Machine-learning estimates, not calculations

a hexagonal SrPd5 (0001)/cubic ErMg (110) stack was studied in estimated r²SCAN+rVV10, where its ideal work of separation (W_sep) equals 4.13 J/m2.
Within estimated r²SCAN+rVV10, a cubic CuS2 (100)/monoclinic Pb2O3 (10-1) stack (remark: this method failed a lab check: work of separation) is found to have an ideal work of separation (W_sep) of 0.55 J/m2.
a cubic VFeSb (110)/rhombohedral NaTmS2 (10-14) stack was studied in estimated r²SCAN+rVV10, where its ideal work of separation (W_sep) equals 1.14 J/m2.
Within estimated r²SCAN+rVV10, scheelite-type HfGeO4 (112) covered by Pd (001) (remark: this method failed a lab check: a work of adhesion's change between two substrates) is found to have a separation work of 1.66 J/m2.
a rhombohedral RbYS2 (11-20)/tetragonal LiOH (001) stack was studied in estimated r²SCAN+rVV10, where its ideal work of separation (W_sep) equals 0.51 J/m2.
Within estimated r²SCAN+rVV10, a tetragonal W2B (101)/orthorhombic PtSi (101) stack is found to have an ideal work of separation (W_sep) of 3.92 J/m2.
Within estimated r²SCAN+rVV10, a monoclinic InTaO4 (010)/tetragonal NbBO4 (110) stack is found to have an ideal work of separation (W_sep) of 0.45 J/m2.
a cubic KZnF3 (110)/cubic Na2Te (110) stack was studied in estimated r²SCAN+rVV10, where its ideal work of separation (W_sep) equals 0.86 J/m2.